# Surrogate-model predictions (not first-principles results)

1. MoWCl6 in P1, #1, (101) surface, from the bulk band edges: ML-HSE06 E_vac − E_VBM 6.65 eV
2. AuBi2InO6 in Cmc21, #36: ML-HSE06 estimated band-gap energy 2.60 eV
3. Hg2TeIF in C2/m, #12: ML-r²SCAN+rVV10 average electron effective mass 0.269 m_0
4. RhPt6Cu2ZnTiHf in I4/mmm, #139: ML-r²SCAN G 88 GPa